Estimates from a network trained on simulations for real and hypothetical materials (not calculations)

| Compound | Space group | Case | Functional | Remark | Result |
|---|---|---|---|---|---|
| PbZrₓSn₁₋ₓO₃ (x = 0.75)/AgTaₓNb₁₋ₓO₃ (x = 0.5) heterojunction (substrate: SrTiO₃(001)) | - | - | an ML model of a dielectric-dependent hybrid + spin-orbit coupling | this method failed a lab check | conduction band offset of the second layer with respect to the first layer -0.61 eV |
| SrGd2O4 | Fd-3m | Cr on Gd's site | ML-r2SCAN with HSE06 band edges | further charges may be stable | (0/-1) level relative to the valence band maximum 4.12 eV |
| AlGaN₂(0001̄) with a VB₂ overlayer | - | - | ML-r2SCAN with HSE06 band edges | this method failed a lab check | barrier height Φ_Bn 1.65 eV |
| Ac₂ZrTe(111) surface | Cmcm, No. 63 | - | ML-r2SCAN+rVV10 | - | electron work function 2.94 eV |
| Ti2TaBi | P4/mmm | - | ML-DFT-r2SCAN | - | formation enthalpy -0.11 eV per atom |
| Hg₀.₆₈₇₅Zn₀.₂₅Cd₀.₀₆₂₅Te/HgₓCd₁₋ₓTe (x = 0.625) heterojunction (substrate: CdTe(001)) | - | - | ML-HSE06 + spin-orbit coupling | this method failed a lab check | valence band offset of the first layer with respect to the second layer 0.05 eV |
| MgTi₁₀Si₈Ge₂ | I4/mmm, No. 139 | - | ML-DFT-r2SCAN | - | rigidity modulus 92 GPa |
| Li₃Sr₅Rh₄V₄O₂₄ | C2, No. 5 | - | ML-DFT-r2SCAN | - | estimated bandgap energy 0.00 eV |
| GaN(0001) with a Sc₅Si₃ overlayer | - | - | ML-DFT-r2SCAN | - | interface energy -0.60 J/m^2 |
| a-Ag₂₄Ge₄₁As₃₅ (at.%) | - | - | ML-r2SCAN+rVV10 | a learned potential made the glass | formation energy relative to the pure elements 0.15 eV per atom |
| trigonal La₂O₃(0001)/GaBO₃(101̄1) stack | - | - | ML-r2SCAN+rVV10 with HSE06 band edges | - | valence band offset of the film with respect to the substrate 1.42 eV |
| Ag(111) on WSi-ended W5Si3(110) (W5Si3 structure) | - | - | ML-r2SCAN+rVV10 | this method failed a lab check | work of separation (WoS) 2.73 J/m^2 |
| Cu₂ZnGeSe₄(001) on top of MgGa₂S₄(100) (I4̄) | - | - | ML-r2SCAN+rVV10 | this method failed a lab check | work of interfacial separation 0.30 J/m^2 |
| Ge(001) with a LuSi overlayer | - | - | ML-r2SCAN with HSE06 band edges | this method failed a lab check | barrier height Φ_Bn 0.34 eV |
| Ce(001) on ZnF₂(100) | - | - | ML-r2SCAN+rVV10 with HSE06 band edges | - | barrier height Φ_Bn 0.65 eV |
| GaAsO₄ | Cmcm, No. 63 | vacant gallium site (VGa) | ML-DFT-HSE06 | further charges may be stable | (0/-1) level relative to the valence band maximum 1.45 eV |
| a-Ge₂₇P₂₂Te₃₀Se₂₁ (at.%) | - | - | ML-r2SCAN with HSE06's shift | a learned potential made the glass; this method failed a lab check | estimated E_g (Tauc) 0.70 eV |
| P₂S₇ | P2₁/c, No. 14 | arsenic-on-sulfur substitution (AsS) | ML-r2SCAN+rVV10 with HSE06 band edges | further charges may be stable | (0/-1) level relative to the valence band maximum 1.99 eV |
| NaGdCu₂F₈ | Cm, No. 8 | - | ML-GW (G0W0@r2SCAN) | - | estimated bandgap energy 5.25 eV |
| KAlBr₆ | R3̄m, No. 166 | - | ML-DFT-r2SCAN | - | estimated bandgap energy 1.98 eV |
| La(HCO₂)₃ | R3m, No. 160 | - | ML-DFT-r2SCAN | - | rigidity modulus 28.1 GPa |
| Ir(111) on LiNbO₃(112̄0) | - | - | ML-r2SCAN+rVV10 | this method failed a lab check | work of separation (WoS) 1.36 J/m^2 |
| CoRh₃(112) surface | I4/mmm, No. 139 | - | ML-RPBE | - | DFT-RPBE adsorption energy E_ads of O 0.41 eV |
| BaSe₂ | C2/c, No. 15 | arsenic-on-selenium substitution (AsSe) | ML-r2SCAN+rVV10 with HSE06 band edges | further charges may be stable | (+1/0) level relative to the valence band maximum 0.26 eV |